# Approximate values from a learned model

Task: estimate the ML-r2SCAN meta-GGA result for amorphous W86Si14 oxynitride with 50% N (remark: a learned potential made the glass).
Answer: static dielectric constant 16.6

Q: What does ML-r2SCAN meta-GGA give for glassy Sc$_{2}$O$_{3}$-SnO$_{2}$-In$_{2}$O$_{3}$ (molar ratio 33.1:46.2:20.8) (remark: a learned potential made the glass)?
A: The static dielectric constant is 17.1.

Task: estimate the ML-r2SCAN meta-GGA result for amorphous Si94Pb6 oxynitride with 28% N (remark: a learned potential made the glass).
Answer: static dielectric constant 5.81

Q: What does ML-r2SCAN meta-GGA give for glassy Se$_{58}$Sb$_{21}$As$_{21}$ (remark: a learned potential made the glass)?
A: The static dielectric constant is 18.4.

Q: What does ML-r2SCAN meta-GGA give for glassy HfO$_{2}$-Al$_{2}$O$_{3}$-Ta$_{2}$O$_{5}$-Sc$_{2}$O$_{3}$ (molar ratio 59.2:25.4:12.7:2.8) (remark: a learned potential made the glass)?
A: The static dielectric constant is 15.5.

Q: What does ML-r2SCAN meta-GGA give for glassy GeO$_{2}$-Ga$_{2}$O$_{3}$-Ta$_{2}$O$_{5}$ (molar ratio 62.1:29.7:8.3) (remark: a learned potential made the glass)?
A: The static dielectric constant is 9.5.

Task: estimate the ML-r2SCAN meta-GGA result for glassy Nb$_{2}$O$_{5}$-SiO$_{2}$-MgO (molar ratio 69.5:20.3:10.2) (remark: a learned potential made the glass).
Answer: static dielectric constant 19.2

Q: What does ML-r2SCAN meta-GGA give for glassy Te$_{47}$Ge$_{28}$Se$_{25}$ (remark: a learned potential made the glass)?
A: The static dielectric constant is 17.8.

Task: estimate the ML-r2SCAN meta-GGA result for glassy SnO$_{2}$-In$_{2}$O$_{3}$-TeO$_{2}$ (molar ratio 69.5:22:8.5) (remark: a learned potential made the glass).
Answer: static dielectric constant 15.4

Task: estimate the ML-r2SCAN meta-GGA result for glassy Na$_{2}$O-ZnO-In$_{2}$O$_{3}$ (molar ratio 52.8:42.5:4.7) (remark: a learned potential made the glass).
Answer: static dielectric constant 10.1

Q: What does ML-r2SCAN meta-GGA give for glassy Mg$_{89}$N$_{11}$ (density 2.230 g/cm³) (remark: a learned potential made the glass)?
A: The static dielectric constant is 14.0.

Q: What does ML-r2SCAN meta-GGA give for amorphous Ta51Al43Si6 oxide (remark: a learned potential made the glass)?
A: The static dielectric constant is 11.8.

Task: estimate the ML-r2SCAN meta-GGA result for glassy TiO$_{2}$-Ta$_{2}$O$_{5}$-Al$_{2}$O$_{3}$ (molar ratio 52.9:26.5:20.6) (remark: a learned potential made the glass).
Answer: static dielectric constant 17.7

Q: What does ML-r2SCAN meta-GGA give for glassy TeO$_{2}$-HfO$_{2}$ (molar ratio 56:44) (remark: a learned potential made the glass)?
A: The static dielectric constant is 16.9.

Q: What does ML-r2SCAN meta-GGA give for glassy P$_{42}$Se$_{41}$Te$_{17}$ (remark: a learned potential made the glass)?
A: The static dielectric constant is 14.0.

Q: What does ML-r2SCAN meta-GGA give for amorphous Zn81Ca11Ag6Ga2 oxide (remark: a learned potential made the glass)?
A: The static dielectric constant is 12.5.

Task: estimate the ML-r2SCAN meta-GGA result for glassy Se$_{43}$Ge$_{22}$Sb$_{20}$Te$_{15}$ (remark: a learned potential made the glass).
Answer: static dielectric constant 21.9

Q: What does ML-r2SCAN meta-GGA give for glassy Al$_{2}$O$_{3}$-MgO-TiO$_{2}$ (molar ratio 40.8:46.5:12.7) (remark: a learned potential made the glass)?
A: The static dielectric constant is 9.9.

Q: What does ML-r2SCAN meta-GGA give for glassy Y$_{2}$O$_{3}$-HfO$_{2}$ (molar ratio 88.7:11.3) (remark: a learned potential made the glass)?
A: The static dielectric constant is 18.5.

Task: estimate the ML-r2SCAN meta-GGA result for glassy Si$_{0.77}$B$_{0.23}$O$_{0.96}$N$_{0.62}$ (remark: a learned potential made the glass).
Answer: static dielectric constant 5.09

Q: What does ML-r2SCAN meta-GGA give for glassy Bi$_{2}$O$_{3}$-Nb$_{2}$O$_{5}$-Al$_{2}$O$_{3}$ (molar ratio 55:28:17) (remark: a learned potential made the glass)?
A: The static dielectric constant is 24.3.

Task: estimate the ML-r2SCAN meta-GGA result for amorphous Al49Mg32Ge19 oxide (remark: a learned potential made the glass).
Answer: static dielectric constant 9.0

Q: What does ML-r2SCAN meta-GGA give for amorphous Ge81Cr13La6 oxide (remark: a learned potential made the glass)?
A: The static dielectric constant is 7.31.

Task: estimate the ML-r2SCAN meta-GGA result for glassy SnO$_{2}$-ZnO-Bi$_{2}$O$_{3}$ (molar ratio 45:36.7:18.3) (remark: a learned potential made the glass).
Answer: static dielectric constant 18.7

Q: What does ML-r2SCAN meta-GGA give for glassy Bi$_{2}$O$_{3}$-BaO (molar ratio 34.2:65.8) (remark: a learned potential made the glass)?
A: The static dielectric constant is 16.5.

Q: What does ML-r2SCAN meta-GGA give for amorphous Ge37Sb15Te48 (remark: a learned potential made the glass)?
A: The static dielectric constant is 37.0.

Q: What does ML-r2SCAN meta-GGA give for amorphous Nb28Te26Hf23Si23 oxide (remark: a learned potential made the glass)?
A: The static dielectric constant is 14.2.

Task: estimate the ML-r2SCAN meta-GGA result for glassy Ga$_{2}$O$_{3}$-HfO$_{2}$ (molar ratio 94.2:5.8) (remark: a learned potential made the glass).
Answer: static dielectric constant 11.5

Task: estimate the ML-r2SCAN meta-GGA result for amorphous Co86B14 oxide (remark: a learned potential made the glass).
Answer: static dielectric constant 12.3

Task: estimate the ML-r2SCAN meta-GGA result for glassy In$_{2}$O$_{3}$-B$_{2}$O$_{3}$-GeO$_{2}$-SnO$_{2}$ (molar ratio 33.1:28.2:25.8:12.9) (remark: a learned potential made the glass).
Answer: static dielectric constant 10.5

Task: estimate the ML-r2SCAN meta-GGA result for amorphous Sb18In21Se61 (remark: a learned potential made the glass).
Answer: static dielectric constant 24.6

Q: What does ML-r2SCAN meta-GGA give for glassy SnO$_{2}$-Nb$_{2}$O$_{5}$-Sc$_{2}$O$_{3}$ (molar ratio 93.6:3.2:3.2) (remark: a learned potential made the glass)?
A: The static dielectric constant is 15.2.